# Neural-network predictions (not simulated directly)

Calculations on Mg3Hf2TiN6 (space group C2/m, No. 12) with ML-hybrid DFT (HSE06) yield an estimated direct band gap of 2.45 eV.